Machine-learning estimates, not calculations

ML-predicted HSE06 predicts that substitutional P on the Hf sublattice beside Ca replacing a Hf atom in monoclinic HfO2 (remark: shallow levels aren't counted) has an energy of the +2/+1 transition above the valence band top of 0.21 eV.